Surrogate-model predictions

[ML-estimated HSE06] polar orthorhombic HfO2, extra, interstitial Fe atom beside a Mn atom occupying a Hf site: association energy for Mn_Hf(-3) + Fe_i(-2) → Mn_Hf–Fe_i(-5) = -0.06 eV
[ML-estimated r2SCAN] zinc-blende GaAs, -2 state of vacancy-assisted C on Ga sites (with V_Ga): migration barrier = 3.11 eV